Estimated by a model fitted to DFT

* Si, (N_Si–Na_i) defect complex: estimated HSE06 (remark: shallow levels aren't counted) (+/0) donor level below the conduction band 1.07 eV
* monoclinic HfO2, (Fe_Hf–Lu_Hf) defect complex: ML-predicted HSE06 (remark: shallow levels aren't counted) (-/2-) double acceptor level below the conduction band 4.25 eV
* 4H-SiC (space group P63mc), (N_C–O_Si) defect complex: ML-HSE06 (remark: shallow levels aren't counted) (+/0) donor level below the conduction band 1.04 eV